# Estimates from a network trained on simulations for known or invented materials

amorphous Zn47Ag44Sn9 oxide
functional: ML-r²SCAN
remark: a learned potential made the glass
static dielectric constant: 15.0

In0.375Ga0.625As0.125Sb0.875/In0.5Al0.4375Ga0.0625As0.4375Sb0.5625 heterostructure, coherently strained to (001)-oriented GaSb
functional: ML-HSE06 with spin–orbit coupling
remark: this method failed a lab check
ΔEv (In0.375Ga0.625As0.125Sb0.875 relative to In0.5Al0.4375Ga0.0625As0.4375Sb0.5625): 0.44 eV